# A fitted model's guesses

When tetragonal Na2NiO7V2 (P-421m) is calculated with ML-r2SCAN+U and HSE06, the electronic permittivity is 3.01. When Au6Zn (P4/mmm) is calculated with ML-r²SCAN, the formation energy is -0.05 eV per atom. When trigonal INaO9PdY2 (P312) (at a temperature of 300 K) is calculated with ML-r²SCAN, the isotopically pure lattice thermal conductivity is 5.6 W/(m K). We ran ML-r²SCAN on amorphous Al56Si32P12 oxide (remark: a learned potential made the glass) and found that its static dielectric constant is 5.74. When Cr2AlC(0001) deposited on WS2(0001), coincidence cell 2 is calculated with ML-r2SCAN+rVV10 (remark: this method failed a lab check), the work of separation is 1.86 J/m². When monoclinic Cu2MgO4Ti (Pc) is calculated with ML-HSE, the predicted band gap is 2.38 eV. When β-NaFeO2-structured LiGaO2(010) with a Cd(0001) overlayer is calculated with ML-r2SCAN+rVV10 with HSE06 band edges, the electron barrier is 1.54 eV. When a (001)-oriented surface of tetragonal Hf7In2N16Ti10 (P4mm) is calculated with ML-GGA-PBEsol, the surface energy is 0.52 J/m². We ran ML-r2SCAN+rVV10 on a (110)-oriented surface of cubic CGe (F-43m) and found that its ionization energy is 5.57 eV. When Au2LaO2Se (C2/m) is calculated with ML-r²SCAN, the plasma frequency is 2.01 eV. When a neutral ruthenium vacancy defect (v(Ru)) in monoclinic Au3Ba8Ru2 (C2/m) (Ru-rich chemical potentials) is calculated with ML-r²SCAN, the formation energy is -0.29 eV. When Hg0.5Cd0.5S/Hg0.1875Cd0.1875Mg0.625S0.9375Te0.0625 on InP(001) is calculated with ML-HSE06 with spin–orbit coupling (remark: this method failed a lab check), the hole barrier from the first layer into the second is 0.22 eV. We ran ML-r2SCAN+rVV10 with HSE06 band edges on the AcH2(111)/SrO(100) interface (remark: this method failed a lab check) and found that its electron barrier is 0.88 eV. We ran ML-r²SCAN on cubic CRh3S (Pm-3m) and found that its mean linear thermal expansion at 300 K is 10.3 ppm/K. When nitrogen at the tellurium position (N(Te)) in monoclinic O4STe (Cc) is calculated with an ML model of the study of a defect (r2SCAN, against HSE06's band edges) (remark: further charges may be stable), the defect's formation energy in mid-gap, under the growth that favours it is 3.14 eV. We ran ML-HSE06 with spin-orbit coupling where it matters, over all directions on hexagonal In16S21Te3 (P-6) (carriers: both) and found that its electron effective mass is 0.242 electron masses. We ran ML-r²SCAN on orthorhombic AgCl4Y (Pnma) and found that its predicted band gap is 3.77 eV. We ran ML-r²SCAN on tetragonal Al3F11 (I41/amd) and found that its bulk modulus is 102 GPa. We ran ML-r²SCAN on tetragonal CuSi10W4 (I4/m) and found that its formation energy is -0.16 eV per atom. We ran ML-r²SCAN on hexagonal Al3La3RhSi2 (P-62m) and found that its predicted band gap is 0.00 eV. We ran ML-r²SCAN on Al2InAs3O12 (P4mm) and found that its shear modulus is 104 GPa. When tetragonal Co2CrNi6Pd3 (P-4m2) is calculated with ML-r²SCAN, the plasma frequency is 4.40 eV. We ran ML-r²SCAN on the a-ZrO2/crystalline NiOs interface (remark: a learned potential made the glass) and found that its unrelaxed work of separation is 1.83 J/m². We ran ML-HSE on rhombohedral AlLiO4Si (R3) and found that its predicted band gap is 6.91 eV.